A fitted model's guesses for real and hypothetical materials (not simulated directly).

compound & functional & remark & result \\
\hline
cubic SrF$_{2}$(111) deposited on orthorhombic Ag$_{2}$GeS$_{3}$(100) & ML-r2SCAN+rVV10 with HSE06 band edges & - & VBO (SrF$_{2}$ − Ag$_{2}$GeS$_{3}$) -3.61 eV \\
P-3m1 MgCl2(0001) on I-42d CuAlTe2(110) & ML-r2SCAN+rVV10 with HSE06 band edges & - & VBO (MgCl$_{2}$ − CuAlTe$_{2}$) -3.69 eV \\
Pm-3m CsHgF3(100) on P-6m2 InSe(0001), fit 2 & ML-r2SCAN+rVV10 with HSE06 band edges & - & VBO (CsHgF$_{3}$ − InSe) -0.41 eV \\
rhombohedral RbErS$_{2}$(0001) deposited on cubic Si(100), coincidence cell 3 & ML-r2SCAN+rVV10 with HSE06 band edges & 4f levels left out & VBO (RbErS$_{2}$ − Si) -0.04 eV \\
kesterite-type Cu$_{2}$ZnSnS$_{4}$(100) deposited on cubic perovskite RbGeI$_{3}$(100) & ML-r2SCAN+rVV10 with HSE06 band edges & - & VBO (Cu$_{2}$ZnSnS$_{4}$ − RbGeI$_{3}$) -1.17 eV \\
Imma BaPbO3(110) on Fm-3m SrO(100) & ML-r2SCAN+rVV10 with HSE06 band edges & - & VBO (BaPbO$_{3}$ − SrO) -0.19 eV \\
P21/m Bi2In4S9(001) on P-4m2 AlInAs2(100) [zincblende (110)] & ML-r2SCAN+rVV10 with HSE06 band edges & - & VBO (Bi$_{2}$In$_{4}$S$_{9}$ − AlInAs$_{2}$) -1.09 eV \\
cubic ZnSe$_{2}$(100) deposited on cubic Ba$_{2}$MgWO$_{6}$(111) & ML-r2SCAN+rVV10 with HSE06 band edges & - & VBO (ZnSe$_{2}$ − Ba$_{2}$MgWO$_{6}$) 0.76 eV \\